At the ML-r2SCAN level, rhombohedral CaBiRh2O6 (calcium bismuth rhodium oxide) in R3 shows a predicted band gap of 0.00 eV.
At the ML-r2SCAN, quasi-harmonic to first order level, monoclinic GaH3OSn in P2/m shows a mean linear thermal expansion at 300 K by r2SCAN of 20.1 10⁻⁶/K.